Calculated results with some random noise added

The Ga_Sn–Ga_Sn pair in rutile stannic oxide was studied in approximate HSE06 (remark: the host may rearrange around Ga_Sn–Ga_Sn(+1)), where its (0/+) defect level below the bottom of the conduction band equals 2.62 eV.

Within approximate HSE06, Y on Ca's site next to interstitial F in CaF2 (Fm-3m) is found to have a (0/+) defect level below the bottom of the conduction band of 8.13 eV.